These calculated values have been blurred a little, so none is exact

approximate HSE06 gives C at a site normally held by O adjacent to an extra Li atom between lattice sites in monoclinic HfO2 in P21/c (remark: at or just beyond a band edge in HSE06) a -1/-3 level relative to the VBM of 5.47 eV.
approximate HSE06 predicts that the H_i defect and the H_i defect on neighbouring sites in alpha-Al2O3 in R-3c (remark: a lower state of H_i–H_i(+3) may be missing) has a ε(+3/+2) above the valence band maximum of 0.81 eV.